compound & symmetry & system & theory & remark & result \\
\hline
Cu2IBr & C2/m & (201) surface & ML-r²SCAN & - & ionization potential 5.11 eV \\
junction between Zn$_{0.25}$Mg$_{0.75}$S$_{0.5625}$Se$_{0.4375}$ and AlAs$_{0.9375}$Sb$_{0.0625}$, pseudomorphic on Ge(001) & - & - & ML-HSE06 + SOC & this method failed a lab check & hole barrier from the first layer into the second -1.69 eV \\
Si$_3$O$_3$N$_2$ & Ima2 & - & ML-HSE06 & - & estimated band gap 6.49 eV \\
FeRh$_3$O$_8$ & Immm & - & ML-r²SCAN & - & bulk modulus 237 GPa \\
CdAlSbS & R3m & N incorporated on the S sublattice (N$_\text{S}$), at the allowed chemical potentials that minimize its formation energy & ML-r²SCAN+rVV10 with HSE06 band edges & further charges may be stable & formation energy with Fermi level in mid gap 3.06 eV \\
MoSSe monolayer (Se side down)/ZrC(100) interface & - & - & ML-r²SCAN+rVV10 with HSE06 band edges & this method failed a lab check & electron barrier 0.47 eV \\
Te$_3$H$_5$N$_9$O$_4$ & P2$_1$/m & - & ML-r²SCAN+rVV10 & - & electron effective mass 2.02 m_e \\
Sn$_5$GeTe$_4$ & C2/m & - & ML-r²SCAN+rVV10 & - & shear modulus 27.0 GPa \\
ZnNiPt$_4$Ga$_2$ & P4/mmm & - & ML-r²SCAN & - & plasma frequency 4.40 eV \\
K$_3$MgP & P4/nmm & - & ML-GGA-PBEsol & - & resistivity at 300 K 15.4 μΩ cm \\
CuAl$_5$S$_8$ & P-42m & - & ML-HSE06 & - & electronic permittivity 4.77 \\
Sc$_3$CoC$_4$/O-terminated diamond(001) & - & - & ML-r²SCAN with HSE06 band edges & this method failed a lab check & electron barrier 3.64 eV \\
La$_3$Al gate electrode on a-ZrO$_2$ & - & - & ML-r²SCAN & a learned potential made the glass & unrelaxed work of separation 3.66 J/m² \\
SrCa7Zn2S10 & P43212 & - & ML-r²SCANh & - & estimated band gap 3.46 eV \\
MgNbSi & Pnma & - & ML-r²SCAN & - & estimated band gap 0.00 eV \\
SrBiFeTiO$_6$ & R3 & Cl incorporated on the O sublattice (Cl$_\text{O}$) & ML-r²SCAN with HSE06 band edges & further charges may be stable & transition level above valence band (+1/0) 3.23 eV \\